Surrogate-model predictions

surrogate HSE06 predicts that the first-neighbour pair formed by Mn substituting for Hf and the Nb_Hf substitutional defect in monoclinic HfO2 (remark: shallow levels aren't counted) has a location of ε(-1/-2) above the valence band edge of 4.25 eV.
surrogate HSE06 predicts that Cl on Si's site next to interstitial C in 4H-SiC has a pair binding energy (Cl_Si(+1) + C_i(0) → Cl_Si–C_i(+1)) of 3.93 eV.